Values estimated by a neural network for materials that may not exist

With ML-DFT (r2SCAN), we obtain for BaB2MnF8 (space group P-1) a logarithmic volume derivative of the magnetic moment of 0.00.